Estimates, from a fitted model

Columns: ML-estimated formation enthalpy [eV/atom]; ML-estimated Debye characteristic temperature [K]; ML-estimated modulus of compression [GPa]; ML-estimated shear modulus [gigapascals]; ML-estimated temperature of fusion [kelvin]
O4Se (space group F-43m, No. 216): -0.14 180 9.3 6.6 230
Be8K6O11: -2.54 490 59 30.7 1500
lead disulfide: -0.36 210 56 24.9 1000
Br4InRb: -1.40 120 10.4 5.1 640
caesium tetrachloroaurate (space group P2_1/c, No. 14): -1.09 110 12.1 4.89 550
Cr3Sn7: -0.02 240 68 32.0 900
Ca3P14: -0.54 340 38.9 23.7 1000
Ga2Mn3O12Si3: -2.65 630 172 84 1700
Ga3Zn5: -0.05 320 73 34.3 540
Yb2Ni: -0.24 160 42.3 16.5 910
F7NdOY2: -4.36 400 108 52 1700
I4SbTl: -0.42 100 14.8 7.2 600
GeI26S4Zr2: -0.28 100 9.5 5.5 490
Li1.3In0.7: -0.26 280 31.1 20.8 880
K3Li7N7VZn3: -0.61 500 69 44.5 1100
Fe2GeO5: -1.77 540 157 67 1600